Output of a DFT surrogate for known or invented materials (not first-principles results)

[ML-r²SCAN+rVV10] La3Y (Pm-3m, No. 221): modulus of rigidity (G) = 17.2 GPa
[ML-r2SCAN meta-GGA] BaHg2Bi (Fm-3m, No. 225): modulus of rigidity (G) = 10.9 GPa
[ML-r2SCAN meta-GGA] In3SiSnPt (R-3m, No. 166): modulus of rigidity (G) = 21.8 GPa
[ML-r2SCAN meta-GGA] Tm2BiAuV4O16 (P-4m2): modulus of rigidity (G) = 42.6 GPa